| compound | space group | functional | unscreened free-electron (Drude) plasma energy [eV] |
|---|---|---|---|
| B2NbNi2Rh7Sn3 | P4/nmm, tetragonal | ML-r2SCAN meta-GGA | 2.33 |